| crystal | space group | method | result |
|---|---|---|---|
| MnSe2PTe4 (102) | I-42m | ML-RPBE | adsorption energy of O by RPBE 1.11 eV |
| Hf3ZrC4 (100) | Pm-3m | ML-r2SCAN | adsorption energy of H by r2SCAN -0.63 eV |